Output of a DFT surrogate for real and hypothetical materials (not simulated directly)

Within ML-r²SCAN+rVV10, NaBa₂BiSe in P6₃/mmc is found to have a hole eff. mass of 0.5 mₑ.

Rb₂KNi₂F₇ in I4/mmm was studied in ML-r2SCAN meta-GGA, where its hole eff. mass equals 18 mₑ.

Within ML-r²SCAN+rVV10, Cs2NaSr8P6Br7 in Fm-3m is found to have a hole eff. mass of 2.8 mₑ.

Within ML-r²SCAN+rVV10, C₁₅H₁₆O₂Se₂ in P1̄ is found to have a hole eff. mass of 6 mₑ.

CsK3Cu2As2 in Pm was studied in ML-r²SCAN+rVV10, where its hole eff. mass equals 2.8 mₑ.

Within ML-r²SCAN+rVV10, Sr2ThSi2O8 in R-3m is found to have a hole eff. mass of 2.9 mₑ.

Within ML-r²SCAN+rVV10, LiPH₂Se₂ in C2/m is found to have a hole eff. mass of 1.1 mₑ.

Li₆Al(BO₃)₃ in P2₁/c was studied in ML-r2SCAN meta-GGA, where its hole eff. mass equals 11 mₑ.

RbNa₅Co₂H₁₂ in P2₁/c was studied in ML-r2SCAN meta-GGA, where its hole eff. mass equals 48 mₑ.

Zr₃Zn₆Cu₆Hg₅Se₇S₁₃ in Cm was studied in ML-HSE06 with spin-orbit coupling where it matters, averaged at 300 K, over all directions, where its direction-averaged hole mass from HSE06 equals 0.8 mₑ.

Ti₂GaPC₄ in Pmn2₁ was studied in ML-r2SCAN meta-GGA, where its hole eff. mass equals 0.8 mₑ.

Within ML-r²SCAN+U, Ba2HfCl4·2H2O in I-42m is found to have a hole eff. mass of 5 mₑ.

Within ML-r²SCAN+U+rVV10, RbIn₂VI₆ in R3̄ is found to have a hole eff. mass of 1.8 mₑ.

Rb₃CeU₂Te₆ in C2/m was studied in ML-r²SCAN+rVV10, where its hole eff. mass equals 8 mₑ.

Within ML-r2SCAN meta-GGA, PdPtS4 in P21/c is found to have a hole eff. mass of 0.8 mₑ.

Na₆Mn₄Ge₂H₁₈Pt₃O₂₆ in Cm was studied in ML-r2SCAN meta-GGA, where its hole eff. mass equals 16 mₑ.